# Learned estimates of DFT results for materials that may not exist (not first-principles results)

intermetallic PtAuZn2 (Pmmm) by ML-r2SCAN => B/G 3.73
Nb9Sn7 (Pm-3m) by ML-r2SCAN => B/G 2.08
ordered CoPd2Se0.5S1.5 (P2) by ML-r²SCAN+rVV10 => B/G 3.21
Zn5Sn (Cmmm) by ML-r2SCAN => B/G 5.18
chromium nickel boride (Cr3NiB3) (Cmcm) by ML-r2SCAN => B/G 1.182
CsInH4 (Pnma) by ML-r2SCAN => B/G 2.17
intermetallic Ba2RhAg2 (C2/m) by ML-r2SCAN => B/G 2.45
nickel indium oxide (NiIn3O6) (P-3) by ML-r²SCAN+U => B/G 2.55
Zr7Ta4Co8Au (Immm) by ML-r2SCAN => B/G 2.61
Ta4Hf2Mn3 (P-3m1) by ML-r2SCAN => B/G 1.92
BaAs6C3S6 (C2/m) by ML-r2SCAN => B/G 1.72
InTeSbS (P3m1) by ML-r²SCAN+rVV10 => B/G 2.04
barium carbide (Ba2C) (P-3m1) by ML-r²SCAN+rVV10 => B/G 2.82
La3NbO4Te2F2 (Pnma) by ML-r2SCAN => B/G 2.01
barium magnesium silver iodide (Ba15Mg2Ag2I2) (Amm2) by ML-r2SCAN => B/G 1.94
gallium yttrium oxide (GaYO3) (R32) by ML-r2SCAN => B/G 2.78
intermetallic Zn2NiIr2 (C2/m) by ML-r2SCAN => B/G 2.56
Zn3O2I2 (Pnma) by ML-r²SCAN+rVV10 => B/G 2.61
scandium indium sulfide (Sc2InS) (R-3m) by ML-r2SCAN => B/G 1.77
iron antimonide (Fe5Sb3) (Cmmm) by ML-r2SCAN => B/G 2.66
Ba3SrSb2O9 (P6_3/m) by ML-r2SCAN => B/G 2.40
ZnS5F (P1) by ML-r²SCAN+rVV10 => B/G 1.98
intermetallic Ti2Au2Cr (I4/mmm) by ML-r2SCAN => B/G 2.73
BiSbTe2O (R3m) by ML-r²SCAN+rVV10 => B/G 1.79
MgTi3Ir4 (P4/mmm) by ML-r2SCAN => B/G 2.23
lithium cadmium silicide (Li2CdSi) (Fm-3m) by ML-r2SCAN => B/G 2.00
Ca6NiLi5 (Cmmm) by ML-r2SCAN => B/G 2.26
intermetallic Zr2Cu10Pd3Ru9 (C2/m) by ML-r2SCAN => B/G 2.56
Ba2Ge2Sb3 (C2/m) by ML-r²SCAN+rVV10 => B/G 1.74
ordered Ba0.5Ca0.5RuO4 (P-3m1) by ML-r2SCAN => B/G 3.81
intermetallic Gd2Os3Al (P6_3/mmc) by ML-r2SCAN => B/G 3.19
lanthanum zinc germanide (La5ZnGe4) (P4/mmm) by ML-r2SCAN => B/G 2.01